amorphous Sc29W29Te25Bi17 oxide
functional: ML-r2SCAN+rVV10
remark: a learned potential made the glass
modulus of elasticity: 54 GPa

amorphous 70.9Ta<sub>2</sub>O<sub>5</sub>–29.1TiO<sub>2</sub> (mol%)
functional: ML-r2SCAN+rVV10
remark: a learned potential made the glass
modulus of elasticity: 95 GPa